Machine-learning estimates for materials that may not exist (not calculations):

ML-DFT-r2SCAN run on TaV5C4 [C2/m] finished: shear modulus μ = 120 GPa